ML-r²SCAN with HSE06 band edges gives the O-terminated diamond(100)–Sc₅Sn₃ interface (remark: this method failed a lab check) an n-type SBH of 3.30 eV.

ML-r²SCAN with HSE06 band edges gives the 6H-SiC(0001̄)–Ta₃B₄ interface (remark: this method failed a lab check) an n-type SBH of 0.68 eV.